Within ML-r²SCAN, MgCu3Si2 (Immm) is found to have a volume-normalised absorption cross-section of a small spherical particle in water over 700–1350 nm of 5.4 μm²/μm³. Within ML-r2SCAN+rVV10, LaRbS2 (R-3m, rhombohedral) (at a temperature of 300 K) is found to have a wave-like tunneling share of κ_L in percent of 2.